Approximate values from a learned model for possibly hypothetical materials:

[ML-r²SCAN] Li2SrBr4 (Pnma): vibrational free energy (100 K) = 16.7 meV/atom
[ML-r2SCAN+rVV10] non-crystalline Sn0.12S0.88 (remark: a learned potential made the glass): mean bond length = 2.250 Å
[ML-r2SCAN+U] Gd2NiMnO6 (P21/c): vibrational free energy (200 K) = 52.8 meV/atom
[ML-r²SCAN] Pt5RaGe2 (Immm): interband ε2 (2 eV) = 20.3
[ML-r²SCAN] NbMn6TiZr2Hf2 (Pmm2): absorption of a small sphere in water (400 to 700 nm) = 13.2 μm²/μm³
[ML-HSE06] NbAlLi4O6 (C2), (001) surface plane, from the bulk band edges: electron affinity = 0.68 eV
[ML-r2SCAN+rVV10] C14H15N3OS (P21): Debye temperature = 297 K
[ML-r2SCAN+rVV10] TlK5O2Se (P4/mmm): hole density of states mass = 7.2 m_e